tetragonal GaMgAl3 (space group No. 119)
functional: ML-r2SCAN
shear modulus: 24.5 GPa

orthorhombic GdTaO3 (space group No. 38)
functional: ML-r2SCAN
shear modulus: 85 GPa

rhombohedral NaScBi4O8 (space group No. 166)
functional: ML-r2SCAN+rVV10
shear modulus: 27.5 GPa

Hf5Mn32Al35Co7Ni (space group P4/mmm)
functional: ML-r2SCAN
shear modulus: 83 GPa